Q: What does ML-r2SCAN with HSE06 band edges give for Cl substituting for O in lanthanum tungsten oxide (La2WO6) (space group Pmn21) (remark: further charges may be stable)?
A: The (+/0) CTL above the VBM is 3.45 eV.

Q: What does ML-hybrid DFT (HSE06) give for a native O interstitial in calcium aluminum oxide (CaAl2O4) (space group P21/m) (remark: further charges may be stable)?
A: The (+/0) CTL above the VBM is 0.77 eV.

Task: estimate the ML-hybrid DFT (HSE06) result for Si substituting for Ga in ordered Ga0.25Al0.75N (space group Pm) (remark: further charges may be stable).
Answer: (+/0) CTL above the VBM 4.92 eV

Q: What does ML-r2SCAN with HSE06 band edges give for F substituting for O in dysprosium tantalum oxide (DyTaO4) (space group C2/c) (remark: further charges may be stable; 4f levels left out)?
A: The (+/0) CTL above the VBM is 4.53 eV.

Task: estimate the ML-hybrid DFT (HSE06) result for a Ba-on-Cd antisite defect in barium cadmium oxide (BaCd2O3) (space group R-3m) (remark: further charges may be stable).
Answer: (+/0) CTL above the VBM 0.22 eV

Task: estimate the ML-r2SCAN with HSE06 band edges result for interstitial H in WO3 (space group Pbcn) (remark: further charges may be stable).
Answer: (+/0) CTL above the VBM 2.90 eV

Task: estimate the ML-r2SCAN+rVV10 with HSE06 band edges result for a Eu-on-Sr antisite defect in strontium europium telluride (SrEuTe2) (space group R-3m) (remark: further charges may be stable).
Answer: (+/0) CTL above the VBM 0.45 eV

Q: What does ML-DD-RSH-CAM give for a native O interstitial in Mg2SiO4 (space group P-3m1) (remark: further charges may be stable)?
A: The (+/0) CTL above the VBM is 2.60 eV.